Estimated by a model fitted to DFT

With ML-estimated r2SCAN+rVV10, we obtain for an orthorhombic Pd2B (110)/cubic VN (100) stack a work of separation W_sep of 1.69 J m⁻². Calculations on a hexagonal PtSn (10-11)/bcc Mo (111) stack with ML-estimated r2SCAN+rVV10 yield a work of separation W_sep of 4 J m⁻². With ML-estimated r2SCAN+rVV10, we obtain for a monoclinic TaSb2 (10-1)/trigonal Ti6O (10-10) stack a work of separation W_sep of 3.03 J m⁻². With ML-estimated r2SCAN+rVV10, we obtain for Fm-3m YH2(111) on Fm-3m TaC(100) a work of separation W_sep of 2.03 J m⁻². With ML-estimated r2SCAN+rVV10, we obtain for a TaN (11-20) (P-62m)/β-Mo2N (101) stack a work of separation W_sep of 3.71 J m⁻². With ML-estimated r2SCAN+rVV10, we obtain for a hexagonal AuSn (10-11)/tetragonal Ti4O5 (100) stack a work of separation W_sep of 2.13 J m⁻². Calculations on a cubic ZrRu (100)/tetragonal CoPt (101) stack with ML-estimated r2SCAN+rVV10 yield a work of separation W_sep of 4.83 J m⁻². With ML-estimated r2SCAN+rVV10, we obtain for an orthorhombic ZrGe2 (010)/cubic LaH2 (110) stack a work of separation W_sep of 2.1 J m⁻². With ML-estimated r2SCAN+rVV10, we obtain for a tetragonal MoSi2 (110)/pyrite-type PdSb2 (111) stack a work of separation W_sep of 2.86 J m⁻². Calculations on a cubic TaC (100)/orthorhombic antiperovskite Sr3SiO (010) stack with ML-estimated r2SCAN+rVV10 (remark: this method failed a lab check: work of separation) yield a work of separation W_sep of 1.27 J m⁻². Calculations on the Bi (0001)/LaInO3 (001) interface with ML-estimated r2SCAN+rVV10 (remark: this method failed a lab check: a work of adhesion's change between two substrates) yield a work of separation W_sep of 0.48 J m⁻². With ML-estimated r2SCAN+rVV10, we obtain for a hexagonal Zr5Ge3 (0001)/anti-ThCr2Si2-type Gd2BiO2 (101) stack a work of separation W_sep of 2.31 J m⁻². With ML-estimated r2SCAN+rVV10, we obtain for an orthorhombic PtF4 (010)/cubic CaTe (100) stack a work of separation W_sep of 2.28 J m⁻². With ML-estimated r2SCAN+rVV10, we obtain for the Ag (001)/Mo2C (101) interface (remark: this method has passed no lab check, and failed one on pairs that react) a work of separation W_sep of 2.53 J m⁻². With ML-estimated r2SCAN+rVV10, we obtain for P-31m Ta2N(10-10) on Pcca BiGaO3(001) (remark: this method failed a lab check: work of separation) a work of separation W_sep of 2.58 J m⁻². With ML-estimated r2SCAN+rVV10, we obtain for Cmcm NbB(010) on Immm K2PtS2(011) (remark: this method failed a lab check: work of separation) a work of separation W_sep of 1.29 J m⁻². With ML-estimated r2SCAN+rVV10, we obtain for Pb(111) on Sn-ended Zr2SnC(0001) (211 MAX structure) (remark: this method has passed no lab check, and failed one on pairs that react) a work of separation W_sep of 1.55 J m⁻². Calculations on a hexagonal Co (10-10)/hexagonal BaAgSb (0001) stack with ML-estimated r2SCAN+rVV10 (remark: this method failed a lab check: work of separation) yield a work of separation W_sep of 0.84 J m⁻². Calculations on a β-WP2 (010)/orthorhombic Sr2In2O5 (100) stack with ML-estimated r2SCAN+rVV10 (remark: this method failed a lab check: work of separation) yield a work of separation W_sep of 1.72 J m⁻². With ML-estimated r2SCAN+rVV10, we obtain for a hexagonal Si3N4 (0001)/trigonal MgBr2 (0001) stack a work of separation W_sep of 0.27 J m⁻². With ML-estimated r2SCAN+rVV10, we obtain for a rutile RuO2 (110)/cubic BaF2 (110) stack (remark: this method failed a lab check: work of separation) a work of separation W_sep of 0.79 J m⁻². Calculations on a cubic HfRu (100)/CsCl-type YbIn (110) stack with ML-estimated r2SCAN+rVV10 yield a work of separation W_sep of 3.38 J m⁻². Calculations on a trigonal HfS2 (0001)/fluorite ThO2 (111) stack with ML-estimated r2SCAN+rVV10 yield a work of separation W_sep of 0.44 J m⁻². With ML-estimated r2SCAN+rVV10, we obtain for the Tl (0001)/La2SiO5 (−101) interface (remark: this method failed a lab check: a work of adhesion's change between two substrates) a work of separation W_sep of 0.48 J m⁻².